# Neural-network predictions (not simulated directly)

InAlN2 (Pmc21), Sn on In's site | ML-r2SCAN with HSE06 band edges (remark: further charges may be stable) | (+1/0) CTL below the CBM 0.0 eV
europium magnesium bismuth fluoride EuMgBiF (P4/nmm, tetragonal), Nd_{Eu} | ML-r2SCAN+rVV10 with HSE06 band edges (remark: further charges may be stable; 4f levels left out) | (+1/0) CTL below the CBM 0.2 eV
barium gallium nitride Ba3GaN3 (P2_1/c, monoclinic), Vac_{N} | ML-r2SCAN with HSE06 band edges (remark: further charges may be stable) | (+1/0) CTL below the CBM 0.1 eV
RbSbClF3 (P-1, triclinic), Vac_{F} | ML-r2SCAN with HSE06 band edges (remark: further charges may be stable) | (+1/0) CTL below the CBM 2.3 eV
Ba3Si2As4 (C2/c, monoclinic), Ga_{As} | ML-r2SCAN+rVV10 with HSE06 band edges (remark: further charges may be stable) | (+1/0) CTL below the CBM 0.9 eV
lanthanum oxybromide (LaOBr) (Pmmn, orthorhombic), Vac_{O} | ML-HSE06 (remark: further charges may be stable) | (+1/0) CTL below the CBM 1.5 eV
WSrON2 (P1, triclinic), H_{i} | ML-HSE06 (remark: further charges may be stable) | (+1/0) CTL below the CBM 0.0 eV
titanium dioxide (TiO2) (I4_1/amd, tetragonal), S_{O} | ML-HSE06 (remark: further charges may be stable) | (+1/0) CTL below the CBM 2.1 eV
Cs3Sb (Fm-3m), Sb vacancy | ML-HSE06 (remark: further charges may be stable) | (+1/0) CTL below the CBM 0.0 eV
V2NiPtSn2 (I-42d), Sb on Sn's site | ML-HSE06 (remark: further charges may be stable) | (+1/0) CTL below the CBM 0.1 eV
strontium metasilicate (SrSiO3) (P2_12_12_1, orthorhombic), O_{i} | ML-DD-RSH-CAM (remark: further charges may be stable) | (+1/0) CTL below the CBM 6.1 eV
TeSeO4 (Cc, monoclinic), N_{O} | ML-HSE06 (remark: further charges may be stable) | (+1/0) CTL below the CBM 3.5 eV
Ba6Si2Pd2Se15S3 (P1), Cl on S's site | ML-HSE06 (remark: further charges may be stable) | (+1/0) CTL below the CBM 0.9 eV
Sb2TeS2 (R3m, rhombohedral), Te_{Sb} | ML-r2SCAN+rVV10 with HSE06 band edges (remark: further charges may be stable) | (+1/0) CTL below the CBM 0.1 eV
Ac2P3N7 (C2/c, monoclinic), O_{N} | ML-DD-RSH-CAM (remark: further charges may be stable) | (+1/0) CTL below the CBM 1.4 eV
GaCsPo2 (C2/c, monoclinic), F_{Cs} | ML-HSE06 (remark: further charges may be stable) | (+1/0) CTL below the CBM 1.3 eV
Ge3CN3 (P63/mmc), N on C's site | ML-HSE06 (remark: further charges may be stable) | (+1/0) CTL below the CBM 1.0 eV
barium strontium oxide Ba2SrO3 (Immm, orthorhombic), K_{O} | ML-r2SCAN with HSE06 band edges (remark: further charges may be stable) | (+1/0) CTL below the CBM 0.2 eV
SrCa2ZnOsO6 (C2/c), interstitial O | ML-r2SCAN with HSE06 band edges (remark: further charges may be stable) | (+1/0) CTL below the CBM 1.8 eV
Ca4GeN4 (P21/c), Te on N's site | ML-r2SCAN with HSE06 band edges (remark: further charges may be stable) | (+1/0) CTL below the CBM 0.1 eV
CdTe (P63mc), In on Cd's site | ML-HSE06 (remark: further charges may be stable) | (+1/0) CTL below the CBM 0.0 eV
AgCd2ScO4 (I-42m), Mg on Sc's site | ML-r2SCAN with HSE06 band edges (remark: further charges may be stable) | (+1/0) CTL below the CBM 1.3 eV
Sn2Be2As3P (C2, monoclinic), vanadium at the Be position | ML-HSE06 (remark: further charges may be stable) | (+1/0) CTL below the CBM 0.6 eV
Sc2CF2 (P-3m1, trigonal), Vac_{F} | ML-r2SCAN+rVV10 with HSE06 band edges (remark: further charges may be stable) | (+1/0) CTL below the CBM 0.0 eV
PtGeSe (Pca2_1, orthorhombic), W_{i} | ML-DD-RSH-CAM (remark: further charges may be stable) | (+1/0) CTL below the CBM 0.2 eV
Ga4CdSb4Se (R3m, rhombohedral), Ca_{Cd} | ML-HSE06 (remark: further charges may be stable) | (+1/0) CTL below the CBM 1.0 eV
ScAsS3 (Pnma, orthorhombic), Se_{As} | ML-r2SCAN+rVV10 with HSE06 band edges (remark: further charges may be stable) | (+1/0) CTL below the CBM 1.0 eV
InCdAsS (R3m, rhombohedral), Bi_{In} | ML-HSE06 (remark: further charges may be stable) | (+1/0) CTL below the CBM 0.3 eV
SrCa2C2O6Cl2 (Cmcm, orthorhombic), O_{Cl} | ML-HSE06 (remark: further charges may be stable) | (+1/0) CTL below the CBM 5.5 eV
Ga5As3S3 (Pmm2), interstitial As | ML-r2SCAN with HSE06 band edges (remark: further charges may be stable) | (+1/0) CTL below the CBM 0.9 eV
ordered Mg0.75Hg0.25Te (P-43m, cubic), H_{Te} | ML-HSE06 (remark: further charges may be stable) | (+1/0) CTL below the CBM 0.7 eV
Al2GeO4F2 (Pnma, orthorhombic), Cl_{O} | ML-r2SCAN with HSE06 band edges (remark: further charges may be stable) | (+1/0) CTL below the CBM 1.7 eV